# Predictions of a model fitted to DFT for real and hypothetical materials

Compound, Space group, System, Functional, Remark, Result
CaO6SnW, P-31c, -, ML-r²SCAN, -, spin-orbit-corrected cohesive energy E_coh 5.7 eV per atom
F3KZn, Pm-3m, interstitial fluorine, ML-DD-RSH-CAM, further charges may be stable, (0/−) level's depth below the conduction band minimum 5.6 eV
KRb3LiAg3Ge4S8, C2/c, -, ML-r2SCAN+rVV10, -, hole DOS effective mass 3.0 m0
BiCdGaO4, I-4, -, ML-r²SCAN, -, ab-plane hole mass 4 m0